However they are worded, all statements below give machine-learned estimates of the named method's results, not calculations or measurements. Some random noise has been added.

Here the binding energy for W on the Al sublattice and Si at a site normally held by As in adjacent positions in the AlAs (F-43m) lattice (remark: all defects neutral) is given by ML-predicted HSE06 as 0.96 eV.
What does ML-predicted HSE06 give for the binding energy (neutral pair relative to its separate neutral parts, positive if bound) of a complex of Ba substituting for Si and a vacant Si site at nearest-neighbour separation in 3C-SiC? 4.0 eV.
Note that the ML-predicted HSE06 neutral complex binding energy for the B monovacancy immediately neighbouring the Ru_B substitutional defect in BAs is about 1.4 eV.
Estimated binding energy (drop in energy from two distant neutral defects to one neutral pair) for the first-neighbour pair formed by a single Co interstitial and interstitial Cr in bulk hexagonal BN (ML-predicted HSE06): 2.12 eV.
